{"formula": "film of orthorhombic BaPd(010) on cubic AlAs(110)", "xc": "ML-r2SCAN+rVV10", "remark": "this method failed a lab check", "work of separation per unit area [J/m2]": 0.94}
{"formula": "Im-3m Li(110) on P42/mnm GeO2(101)", "xc": "ML-r2SCAN+rVV10", "remark": "this method failed a lab check", "work of separation per unit area [J/m2]": 3.23}
{"formula": "film of orthorhombic Ca3VN3(010) on rhombohedral Ni3S2(10-11)", "xc": "ML-r2SCAN+rVV10", "remark": "this method failed a lab check", "work of separation per unit area [J/m2]": 1.42}
{"formula": "film of hexagonal Ho(0001) on monoclinic InNbO4(110)", "xc": "ML-r2SCAN+rVV10", "remark": "this method failed a lab check", "work of separation per unit area [J/m2]": 4.02}
{"formula": "film of rhombohedral RbSmSe2(10-14) on cubic Ge(110), lattice match 2", "xc": "ML-r2SCAN+rVV10", "remark": "this method failed a lab check", "work of separation per unit area [J/m2]": 0.55}
{"formula": "P-6m2 ZrTe(10-10) on P63/mmc CuScO2(11-20), fit 2", "xc": "ML-r2SCAN+rVV10", "remark": "this method failed a lab check", "work of separation per unit area [J/m2]": 0.53}
{"formula": "C2/c Pd5B2(100) on C2/m AlNbO4(20-1)", "xc": "ML-r2SCAN+rVV10", "remark": "this method failed a lab check", "work of separation per unit area [J/m2]": 1.05}
{"formula": "I41md NbAs(001) on R-3m Bi2Se3(0001)", "xc": "ML-r2SCAN+rVV10", "remark": "this method failed a lab check", "work of separation per unit area [J/m2]": 2.54}